Estimates, from a fitted model

Columns: ML-estimated volume per atom V₀ [Å³ per atom]; ML-estimated Debye characteristic temperature [K]; ML-estimated bulk modulus B [gigapascals]; ML-estimated shear modulus [GPa]
NH4CaCd6PO5 (space group P21/c) = 13.86 287 69 27
HoCuSe2ClO6 = 15.65 281 41 24
RbGaH4 = 17.15 195 10 6.0
Ho1.89Ce0.11CuO4 (space group I4/mmm) = 12.31 394 150 71
H8Te5Se2N2O5F6 = 14.26 207 22 10
SmP2Rh3 = 15.37 356 170 80
Tl3Ni8 (space group R3) = 13.52 244 140 43
BaF4Rh = 15.92 264 53 21
Ti3NiO6 = 10.75 608 170 75
Zr2Te5 (space group Cc) = 29.3 190 36 21
Cs5S5Cl = 37.9 134 15 6.3
K2RbYbP2O8 = 14.99 368 58 32
Cs0.95Rb0.05NiO2 = 18.61 228 47 19
ZrSiCo = 14.81 453 170 100
Bi6Te4As9S10O20F65 (space group P-1) = 16.16 183 16 8
SrLiB9S15 = 18.93 320 30 16
TaBrF8 = 15.95 167 12 7.8
CsAgSe = 32.6 142 21 10
Tm4Ni2Ge4Pb (space group C2/m) = 19.45 276 100 49
NaB10 = 8.32 1114 160 140
TiH12Si4Te2Br4O2 = 18.06 171 10 5.6
LaPtZr = 24.3 184 90 27
BeCN = 9.51 768 90 65
CrIn2N4 = 13.53 411 130 58